a-Hf0.41Si0.38Al0.21OxNy (N/(N+O) = 0.1) by ML-r2SCAN meta-GGA (remark: a learned potential made the glass) => static dielectric constant 11
amorphous Zn60In17Ga15Co8 oxide by ML-r2SCAN meta-GGA (remark: a learned potential made the glass) => static dielectric constant 13
amorphous Si43Ge27Se30 by ML-r2SCAN meta-GGA (remark: a learned potential made the glass) => static dielectric constant 14
a-AlOxNy (N/(N+O) = 0.42) by ML-r2SCAN meta-GGA (remark: a learned potential made the glass) => static dielectric constant 9
a-Sn0.74Zn0.13Hf0.13O1.87 by ML-r2SCAN meta-GGA (remark: a learned potential made the glass) => static dielectric constant 15
a-Ti0.5Ge0.24Ga0.17Si0.09O1.915 by ML-r2SCAN meta-GGA (remark: a learned potential made the glass) => static dielectric constant 14
a-Zn0.5Sn0.29Bi0.21O1.395 by ML-r2SCAN meta-GGA (remark: a learned potential made the glass) => static dielectric constant 17
amorphous Ti50Mg50 oxide by ML-r2SCAN meta-GGA (remark: a learned potential made the glass) => static dielectric constant 19